Learned estimates of DFT results for real and hypothetical materials:

Dy2Mg2TiCr3Ni20 in #123 by ML-r²SCAN → 44 component of the elastic stiffness tensor in Voigt notation 102.3 GPa